Estimated by a model fitted to DFT

Task: estimate the ML-r²SCAN+rVV10 result for cubic NiMnSb (111) on top of cubic ScPt3 (111).
Answer: separation work 3.4 J m⁻²

Q: What does ML-r²SCAN+rVV10 give for cubic Fe4N (111) on top of face-centered cubic Pt (111)?
A: The separation work is 5.7 J m⁻².

Task: estimate the ML-r²SCAN+rVV10 result for orthorhombic AlInN2 (100) [wurtzite (11-20)] on top of orthorhombic InGaN2 (100) [wurtzite (11-20)].
Answer: separation work 4.1 J m⁻²

Task: estimate the ML-r²SCAN+rVV10 result for C2/c SrGeO3(10-1) on Cmcm CaSO4(010).
Answer: separation work 0.8 J m⁻²

Q: What does ML-r²SCAN+rVV10 give for cubic YH2 (110) on top of orthorhombic GeS (001) (remark: this method failed a lab check: work of separation)?
A: The separation work is 1.6 J m⁻².

Task: estimate the ML-r²SCAN+rVV10 result for Pm-3n Nb3Ge(110) on C2/m BiSe2(100) (remark: this method failed a lab check: work of separation).
Answer: separation work 3.5 J m⁻²

Q: What does ML-r²SCAN+rVV10 give for tetragonal FeNi (101) on top of tetragonal Sn (110)?
A: The separation work is 2.4 J m⁻².

Q: What does ML-r²SCAN+rVV10 give for Fm-3m Ir(111) on Pnma LaAsTe(100) (remark: this method failed a lab check: work of separation)?
A: The separation work is 2.1 J m⁻².

Task: estimate the ML-r²SCAN+rVV10 result for tetragonal Ni3P (110) on top of cubic Ca (111).
Answer: separation work 2.4 J m⁻²

Task: estimate the ML-r²SCAN+rVV10 result for tetragonal Nb3Si2 (100) on top of cubic Ir (110).
Answer: separation work 5.8 J m⁻²

Task: estimate the ML-r²SCAN+rVV10 result for orthorhombic Ti3B4 (001) on top of B1 LiF (100) (remark: this method failed a lab check: work of separation).
Answer: separation work 0.6 J m⁻²

Q: What does ML-r²SCAN+rVV10 give for face-centered cubic Rh (110) on top of tetragonal Ti5Si4 (101)?
A: The separation work is 5.6 J m⁻².